Machine-learning estimates, not calculations

wurtzite GaN, P substituting for N next to an Y atom occupying a Ga site by estimated HSE06 (remark: shallow levels aren't counted) => E(+1/0) − E_VBM 0.42 eV
α-Al2O3 (R-3c), nearest-neighbour configuration of an extra F atom between lattice sites and Ti substituting for Al by estimated HSE06 (remark: shallow levels aren't counted) => transition level for +2/+1 relative to the VBM 0.21 eV
cubic Sc2O3 (Ia-3), V_O-Mn_i complex by estimated HSE06 (remark: shallow levels aren't counted) => transition level above valence band (+6/+5) 0.5 eV
crystalline InGaZnO4, with Ga and Zn ordered in rows, Sc_Zn-Zn_Ga pair by ML-HSE06 (remark: shallow levels aren't counted) => E(+1/0) − E_VBM 0.27 eV
HfSiO4 (I41/amd), Sr on Hf's site next to interstitial Co by estimated HSE06 (remark: shallow levels aren't counted) => ε(-1/-2) − E_V 6.38 eV
diamond cubic Si (Fd-3m), N_i interstitial beside gold at a silicon site by ML-HSE06 (remark: shallow levels aren't counted) => thermodynamic 0/-1 level above the valence band 0.73 eV
beta-Ga2O3 (C2/m), nearest-neighbour pair of an interstitial Cr atom and substitutional Be on the Ga site by estimated HSE06 (remark: shallow levels aren't counted) => transition level above valence band (+1/0) 3.45 eV
monoclinic ZrO2, In on Zr's site next to W on Zr's site by ML-estimated HSE06 (remark: shallow levels aren't counted) => ε(0/-1) referenced to the valence band edge 3.74 eV